| crystal | space group | method | elastic stiffness constant C12 [GPa] |
|---|---|---|---|
| Dy3Cu4Sn4 | C2/m, No. 12 | ML-r2SCAN meta-GGA | 62 |
| Gd2Bi4O9 | R3 | ML-r2SCAN meta-GGA | 53 |
| La2IrB10 | Pbam, No. 55 | ML-r2SCAN meta-GGA | 132 |
| NiMnTa2O7 | C2, No. 5 | ML-r2SCAN+U and HSE06 | 118 |
| InRu6Al5 | Immm | ML-r2SCAN meta-GGA | 147 |
| SrWSiN4 | Pca21 | ML-r2SCAN meta-GGA | 59 |
| Sr2SiPt3As4 | P-4m2, No. 115 | ML-r2SCAN meta-GGA | 78 |
| W2ZrGa | Fm-3m, No. 225 | ML-r2SCAN meta-GGA | 171 |
| Sr2PdAuIn4 | Amm2, No. 38 | ML-r2SCAN meta-GGA | 57 |
| ScSn4Zn | F-43m, No. 216 | ML-r2SCAN meta-GGA | 48 |
| BaRu10 | Cmc21, No. 36 | ML-r2SCAN meta-GGA | 108 |
| ScNi4Sn | F-43m, No. 216 | ML-r2SCAN meta-GGA | 133 |
| Ni3Zn2Ga2 | C2/m, No. 12 | ML-r2SCAN meta-GGA | 123 |
| Zn(O2)4 | R-3m, No. 166 | ML-r2SCAN meta-GGA | 23 |
| AgSbWO6 | Cm, No. 8 | ML-r2SCAN meta-GGA | 79 |
| Y6RuTe5 | C2/m, No. 12 | ML-r2SCAN+rVV10 | 32 |